We used a machine-learned model to estimate what the named method would give for every value below; these are not calculations or measurements. Some random noise has been added.

According to surrogate HSE06, the binding energy (separated minus paired, all defects neutral) for Ru at an interstitial site paired with one S atom in an interstitial position at nearest-neighbour distance in Ge (Fd-3m) equals about 1.2 eV.
For the incremental interstitial binding energy of the Na interstitial added to a cluster of one Ge substituted next to a vacancy in Si (Fd-3m) (remark: all defects neutral), surrogate HSE06 yields 2.64 eV.
For one Zn atom in an interstitial position attached to a single AsV defect in silicon, the surrogate HSE06 trapping energy (energy released when the neutral cluster binds one more neutral interstitial) is 5.19 eV.
If surrogate HSE06 is used for substitutional Br on the Si site as a nearest neighbour of substitutional Ta on the Ge site in SiGe (F-43m), the resulting defect binding energy (pair and separate parts all uncharged, positive means bound) is about 1.4 eV.
This section concerns one F atom in an interstitial position trapped by a single BV defect in germanium, whose attachment energy (one extra neutral interstitial joining a neutral cluster, positive if bound) in surrogate HSE06 is 3.1 eV.
We consider the C_Si substitutional defect in the first coordination shell of the Cr_Ge substitutional defect in SiGe, ordered as zinc blende (the real alloy is random) (remark: all defects neutral), for which the surrogate HSE06 defect-pair binding energy is 0.8 eV.
Surrogate HSE06 predicts the defect-pair binding energy for a defect pair in Si (Fd-3m) with a vacancy next to one Nb atom in an interstitial position (remark: all defects neutral) to be about 3.0 eV.
The surrogate HSE06 binding energy (energy released when two neutral defects form a neutral pair) for a defect pair in germanium with Pd substituting for Ge next to the S_Ge substitutional defect is 2.0 eV.
For the nearest-neighbour pair of substitutional As on the Ge site and interstitial vanadium in germanium, surrogate HSE06 gives the neutral complex binding energy as 0.59 eV.
For a system consisting of one Fe atom in an interstitial position with substitutional vanadium on the Si site as its nearest neighbour in SiGe, ordered as zinc blende (the real alloy is random), the surrogate HSE06 neutral binding energy (referenced to the two isolated neutral defects, positive if pairing is favoured) is about 1.51 eV.
If surrogate HSE06 is used for a monovacancy with two In substituted in its first shell in Ge (Fd-3m), the resulting total binding energy (energy released on assembling the neutral cluster from isolated neutral defects) is about 1.9 eV.
In surrogate HSE06, the vacancy-dopant cluster binding energy (amount by which the neutral cluster lies below all its isolated neutral parts) associated with a monovacancy with one As and one Al substituted in its first shell in germanium is 2.31 eV.
In this work, the total complex binding energy (summed formation energies of the neutral constituents minus that of the neutral cluster) for a vacant site bordered by one B and three Sb in substitutional positions in germanium at the surrogate HSE06 level is about 4.9 eV.
